Surrogate-model predictions

Formula; Symmetry; System; Method; Remark; Result
hafnon, HfSiO4; -; interstitial Cd atoms with charge 0; surrogate HSE06; -; activation energy for migration 0.15 eV
HfZrO4; Pc; Mn on Hf's site next to Na on Hf's site, an ordered alloy; surrogate HSE06; shallow levels aren't counted; location of ε(-5/-6) above the valence band edge 5.29 eV
rock-salt MgO; -; nearest-neighbour pair of an empty Mg lattice site and an extra Ni atom between lattice sites; ML-HSE06; shallow levels aren't counted; ε(+2/+1) above the valence band maximum 0.43 eV
bixbyite Y2O3; -; substitutional Si on the O sublattice beside Li in place of one Y atom; estimated HSE06; shallow levels aren't counted; (+2/0) level measured from the valence band maximum 3.33 eV